All values below are estimates from a machine-learned model of what the named method would give, not calculations or measurements. Some random noise has been added.

The interfacial work of separation (both surfaces relaxed, impurity retained by the one that binds it more strongly) obtained with surrogate r2SCAN for W(110) on rutile-type IrO2(100) with 2.4 atoms/nm² of S between them (remark: not checked against measurements) is 2.8 J/m².
For the relaxed adhesion energy (work per area to split the interface, minimized over which surface keeps the impurity) of LaAlO3(11-20) (rhombohedral perovskite structure) coated with K(110), with 12.4 atoms of Ti per square nanometre at the boundary (remark: not checked against measurements), surrogate r2SCAN yields about 0.8 J/m2.
With exchange and correlation described by surrogate r2SCAN, the relaxed work of separation (cost per unit area of detaching the film, with the impurity on the more favourable face) for a layer of Rh(111) on a substrate of orthorhombic perovskite-type LaScO3(001) with 1/2 ML of F sandwiched between them (remark: not checked against measurements) is about 1.81 J/m².
The relaxed separation work obtained with surrogate r2SCAN for the Re(0001)/La2SiO5(-101) (X1 oxyorthosilicate structure) stack with C at 4.1 atoms per nm² between the layers (remark: not checked against measurements) is 0.9 J/m².
